Estimates for ideal, clean interfaces

crystal, method, remark, interfacial work of separation [J/m²]
Re(0001)/TiIr3(111) interface, estimated r2SCAN+rVV10, -, 6.37
CoSn(10-10)/CaGeN2(100) interface, estimated r2SCAN+rVV10, this method failed a lab check: work of separation, 2.24
Hf(0001)/LaGaO3(120), estimated r2SCAN+rVV10, this method failed a lab check: a work of adhesion's change between two substrates, 2.94
ScB12(100)/Sr(0001) interface, estimated r2SCAN+rVV10, -, 2.35
CoGe2(110)/TaNi3(100) interface, estimated r2SCAN+rVV10, -, 3.75
MoP(10-10)/CdSnP2(110) interface, estimated r2SCAN+rVV10, this method failed a lab check: work of separation, 1.19
Pd3Te2(021)/TiGa3(001) interface, estimated r2SCAN+rVV10, -, 2.56
Pm-3m BaZrO3(110) on R-3c InF3(01-12), estimated r2SCAN+rVV10, -, 2.13
Ag(111) on SrF2(111) (fluorite structure), estimated r2SCAN+rVV10, this method failed a lab check: a work of adhesion's change between two substrates, 0.43
Sr4As2O(001)/rhombohedral InSe(0001) interface, estimated r2SCAN+rVV10, -, 0.43
I4/mcm Ta2Si(101) on I4/mmm Y2BiO2(103), estimated r2SCAN+rVV10, -, 2
Bi(0001)/BaO(001), estimated r2SCAN+rVV10, this method failed a lab check: a work of adhesion's change between two substrates, 0.39
Pb(111) on O-ended PtCoO2(01−11) (delafossite structure), estimated r2SCAN+rVV10, "this method has passed no lab check, and failed one on pairs that react", 1.65
R-3m RbHoSe2(10-14) on F-43m InAs(110), estimated r2SCAN+rVV10, -, 0.49
CsAu(110)/MnO(100) interface, estimated r2SCAN+rVV10, -, 0.54
ScAl3(110)/BaNb7O9(001) interface, estimated r2SCAN+rVV10, -, 1.72